Estimated by a model fitted to DFT

hafnium oxide (HfO2) (Pca2_1, No. 29), Cu_{i}-Nb_{Hf} by surrogate hybrid DFT (HSE06) (remark: shallow levels aren't counted) → ε(0/2−) − E_v 5.08 eV